Machine-learning estimates, not calculations

crystal	case	functional	binding energy, neutral complex from neutral partners [eV]
monoclinic HfO2	Al atom occupying a Hf site paired with interstitial Cr	ML-predicted HSE06	4.05